Machine-learning estimates, not calculations

| Compound | Space group | Case | Theory | Binding energy E_b for Fermi level at the host's own trapped hole's level (energy cost of separating the pair) [eV] |
|---|---|---|---|---|
| hafnium oxide | Pca2₁, orthorhombic | Y atom occupying a Hf lattice site neighboring a Hf-site vacancy (Y(Hf)–V(Hf)) | ML-HSE06 | 0.74 |